ML estimates for real and hypothetical materials (not calculations)

| Crystal | Symmetry | System | Method | Remark | Result |
|---|---|---|---|---|---|
| BaZr3GaCuP8 | Imma, #74 | - | ML-r2SCAN | - | E_form -0.91 eV atom⁻¹ |
| Ag4(SeO4)I2 | Pna21, #33 | - | ML-r2SCAN | - | high-frequency dielectric constant ε∞ (r2SCAN) 5.06 |
| amorphous Si67Mg33 oxynitride with 32% N | - | - | ML-r2SCAN | a learned potential made the glass | predicted band gap (tail states included) 3.41 eV |
| Mg(0001)/Sr-terminated SrZrO3(010) interface | - | - | ML-r2SCAN+rVV10 with HSE06 band edges | - | Ec − EF at the interface 1.14 eV |
| (110) HfGeO4 surface | I41/amd, #141 | from the bulk band edges | ML-HSE06 | - | ionization energy 9.36 eV |
| Pd3Au2Cl | Imm2 | (010) surface | ML-r2SCAN | - | surface energy γ 0.32 J/m^2 |
| (103) KLiBeH4 surface | Pnma, #62 | from the bulk band edges | ML-HSE06 | - | ionization energy 6.23 eV |
| AgPd2F6 | C2/m | - | ML-r2SCAN | without LO-TO splitting | ω_max(Γ) 483 cm⁻¹ |
| BScO2(O2) | Cm, #8 | - | ML-HSE06, on the structure from r2SCAN | - | optical dielectric constant ε∞ calculated with HSE06 3.17 |
| (12-1) O4Rh9In7 surface | Pm, #6 | - | ML-r2SCAN | - | surface energy γ 1.20 J/m^2 |
| (101) LaPdGa5 surface | P4/mmm, #123 | - | ML-r2SCAN | - | E_vac − EF 3.39 eV |
| Sb(0001)/NaF(001) interface | - | - | ML-r2SCAN+rVV10 | this method failed a lab check | interfacial cleavage energy 0.19 J/m^2 |
| H in the Ru matrix (T = 500 K) | - | - | ML-r2SCAN | - | ΔG_seg (bulk → GB) -0.51 eV |
| (11-20) Sc3Ge2 surface | R3m, #160 | - | an ML model of the study of adsorption in HSE06+D4 (starting from r2SCAN's structures) | - | O* adsorption energy ΔE_ads (hybrid DFT, HSE06+D4) -3.75 eV |
| GaP(100)/Pt2Ga3 interface | - | - | ML-r2SCAN | - | specific interfacial energy 0.97 J/m^2 |
| Hf2FeO5 | Pnma, #62 | - | ML-r2SCAN+U | without LO-TO splitting | ω_max(Γ) 766 cm⁻¹ |
| MgSiO3 | Cmme, #67 | - | ML-HSE06 | - | predicted band gap Eg 6.17 eV |
| (103) Pt5Ru3 surface | P4/mmm, #123 | - | ML-r2SCAN | - | surface energy γ 2.12 J/m^2 |
| La2Co2O5 | Pnma | - | ML-HSE06 | - | clamped-ion dielectric permittivity ε(∞) 4.37 |
| amorphous Zr47H42B11 at 1.956 g/cm³ | - | - | ML-r2SCAN | a learned potential made the glass | static relative permittivity εr 15.8 |
| GaN(000-1)/AuCu3 interface | - | - | ML-r2SCAN with HSE06 band edges | this method failed a lab check | Ec − EF at the interface 2.25 eV |
| largely disordered AgW/amorphous HfSiO4 stack, interfacial oxygen 4.5 nm⁻² | - | - | ML-r2SCAN | a learned potential made the glass | work of separation with slabs frozen at the interface geometry 1.43 J/m^2 |
| c-BN(110)/TaSn2 interface | - | - | ML-r2SCAN with HSE06 band edges | this method failed a lab check | Ec − EF at the interface 2.67 eV |
| amorphous Si0.06Sb0.3Se0.64 | - | - | ML-r2SCAN+D3 | a learned potential made the glass | formation energy -0.22 eV atom⁻¹ |
| TlTi3N2 | P63/mmc | - | ML-PBEsol | - | incompressibility 181 GPa |
| In3AlAs4 | P-43m | neutral Al vacancy, Al-rich | ML-r2SCAN | - | defect formation enthalpy ΔHf 4.32 eV |
| SrBi3As3Se9S3 | P4mm, #99 | F_S, optimal growth conditions for forming the defect | ML-r2SCAN+rVV10 with HSE06 band edges | further charges may be stable | formation energy with the Fermi level at midgap 0.73 eV |
| KCr5Se8 | C2/m, #12 | P_Cr | ML-HSE06 | further charges may be stable | (1+/0) donor level above the valence band 0.53 eV |
| GaN(000-1)/Ta3Sn interface | - | - | ML-r2SCAN with HSE06 band edges | this method failed a lab check | Ec − EF at the interface 0.94 eV |
| amorphous Al0.6Ge0.4O1.7 | - | - | ML-r2SCAN+rVV10 | a learned potential made the glass | tensile modulus 119 GPa |
| Y2Zn3Sn2 | P63/mmc, #194 | - | ML-r2SCAN | - | unscreened plasma frequency 2.23 eV |
| Y2In3Ga3N8 | P21/c, #14 | Ga_N | ML-r2SCAN with HSE06 band edges | further charges may be stable | (1+/0) donor level above the valence band 1.52 eV |